Surrogate-model predictions

| crystal | method | remark | electron barrier [eV] |
|---|---|---|---|
| Dy<sub>0.7</sub>Ga<sub>0.3</sub>O<sub>1.5</sub>/4H-SiC | ML-r2SCAN with hybrid band edges | a learned potential made the glass; this method failed a lab check; 4f levels left out | -0.2 |
| Sr<sub>0.6</sub>Be<sub>0.4</sub>O/InAlAs<sub>2</sub> | ML-r2SCAN with hybrid band edges | a learned potential made the glass; this method failed a lab check | 1.6 |
| AlNbO<sub>4</sub>/InP | ML-r2SCAN with hybrid band edges | a learned potential made the glass; this method failed a lab check | 1.8 |
| Hf<sub>0.9</sub>Si<sub>0.1</sub>O<sub>1.45</sub>N<sub>0.36</sub>/GaN | ML-r2SCAN with hybrid band edges | a learned potential made the glass; this method failed a lab check | 1.5 |
| Sc<sub>0.7</sub>La<sub>0.3</sub>O<sub>1.09</sub>N<sub>0.27</sub>/GaN | ML-r2SCAN with hybrid band edges | a learned potential made the glass; this method failed a lab check | 1.3 |
| Be<sub>0.9</sub>Ti<sub>0.1</sub>O<sub>1.1</sub>/GaAs | ML-r2SCAN with hybrid band edges | a learned potential made the glass; this method failed a lab check | 2.1 |
| Nd<sub>2</sub>Zn<sub>2</sub>O<sub>5</sub>/GaN | ML-r2SCAN with hybrid band edges | a learned potential made the glass; this method failed a lab check; 4f levels left out | 0.5 |
| amorphous Al0.7Ba0.3O0.82N0.35 on GaAs | ML-r2SCAN with hybrid band edges | a learned potential made the glass; this method failed a lab check | 1.6 |
| amorphous Ti0.8La0.2O1.63N0.18 on GaN | ML-r2SCAN with hybrid band edges | a learned potential made the glass; this method failed a lab check | 0.6 |
| amorphous In0.7Hf0.3O1.65 on monolayer MoSe2 | ML-r2SCAN with hybrid band edges | a learned potential made the glass; this method failed a lab check | -0.4 |
| La<sub>0.9</sub>Tm<sub>0.1</sub>O<sub>1.5</sub>/GaAs | ML-r2SCAN with hybrid band edges | a learned potential made the glass; this method failed a lab check; 4f levels left out | 1.9 |
| Ga<sub>0.7</sub>Zr<sub>0.3</sub>O<sub>1.65</sub>/4H-SiC | ML-r2SCAN with hybrid band edges | a learned potential made the glass; this method failed a lab check | -0.3 |
| amorphous Nb0.9Zr0.1O2.45 on Si | ML-r2SCAN with hybrid band edges | a learned potential made the glass; this method failed a lab check | 0.2 |
| La<sub>0.6</sub>Si<sub>0.4</sub>O<sub>1.7</sub>/GaAs | ML-r2SCAN with hybrid band edges | a learned potential made the glass; this method failed a lab check | 2.6 |
| Ga<sub>0.7</sub>Si<sub>0.3</sub>O<sub>1.65</sub>/4H-SiC | ML-r2SCAN with hybrid band edges | a learned potential made the glass; this method failed a lab check | -0.2 |
| Ga<sub>0.6</sub>La<sub>0.4</sub>O<sub>1.5</sub>/1L-WSe<sub>2</sub> | ML-r2SCAN with hybrid band edges | a learned potential made the glass; this method failed a lab check | 1.4 |
| Sc<sub>0.6</sub>N<sub>0.4</sub>O<sub>1.9</sub>/GaN | ML-r2SCAN with hybrid band edges | a learned potential made the glass; this method failed a lab check | 1.8 |
| Y<sub>0.8</sub>Ta<sub>0.2</sub>O<sub>1.7</sub>/Ge | ML-r2SCAN with hybrid band edges | a learned potential made the glass; this method failed a lab check | 2.5 |
| AlO<sub>1.09</sub>N<sub>0.27</sub>/Ge | ML-r2SCAN with hybrid band edges | a learned potential made the glass; this method failed a lab check | 2.4 |
| SiZrO<sub>4</sub>/Ge<sub>7</sub>Sn | ML-r2SCAN with hybrid band edges | a learned potential made the glass; this method failed a lab check | 3.4 |
| Ta<sub>0.9</sub>Zr<sub>0.1</sub>O<sub>2.45</sub>/4H-SiC | ML-r2SCAN with hybrid band edges | a learned potential made the glass; this method failed a lab check | 0.3 |
| Hf<sub>0.9</sub>Zr<sub>0.1</sub>O<sub>2</sub>/SiGe<sub>3</sub> | ML-r2SCAN with hybrid band edges | a learned potential made the glass; this method failed a lab check | 2.3 |
| Hf<sub>0.8</sub>Al<sub>0.2</sub>O<sub>1.38</sub>N<sub>0.35</sub>/AlGaAs<sub>2</sub> | ML-r2SCAN with hybrid band edges | a learned potential made the glass; this method failed a lab check | 1.0 |
| amorphous TaYO4 on Si | ML-r2SCAN with hybrid band edges | a learned potential made the glass; this method failed a lab check | 1.2 |
| La<sub>0.8</sub>P<sub>0.2</sub>O<sub>1.7</sub>/Si | ML-r2SCAN with hybrid band edges | a learned potential made the glass; this method failed a lab check | 2.4 |
| La<sub>0.9</sub>Tm<sub>0.1</sub>O<sub>1.5</sub>/SiGe<sub>3</sub> | ML-r2SCAN with hybrid band edges | a learned potential made the glass; this method failed a lab check; 4f levels left out | 2.5 |
| Y<sub>0.8</sub>Si<sub>0.2</sub>O<sub>1.16</sub>N<sub>0.29</sub>/GaN | ML-r2SCAN with hybrid band edges | a learned potential made the glass; this method failed a lab check | 1.6 |
| Sc<sub>0.9</sub>Er<sub>0.1</sub>O<sub>1.5</sub>/GaN | ML-r2SCAN with hybrid band edges | a learned potential made the glass; this method failed a lab check; 4f levels left out | 1.7 |
| Ba<sub>0.7</sub>P<sub>0.3</sub>Se<sub>1.45</sub>/4H-SiC | ML-r2SCAN with hybrid band edges | a learned potential made the glass; this method failed a lab check | 0.5 |
| Si<sub>2</sub>Nb<sub>2</sub>O<sub>9</sub>/4H-SiC | ML-r2SCAN with hybrid band edges | a learned potential made the glass; this method failed a lab check | 0.5 |
| Ga<sub>0.6</sub>Ta<sub>0.4</sub>O<sub>1.9</sub>/1L-WS<sub>2</sub> | ML-r2SCAN with hybrid band edges | a learned potential made the glass; this method failed a lab check | 0.8 |
| Si<sub>0.7</sub>Al<sub>0.3</sub>O<sub>1.85</sub>/1L-WS<sub>2</sub> | ML-r2SCAN with hybrid band edges | a learned potential made the glass; this method failed a lab check | 2.5 |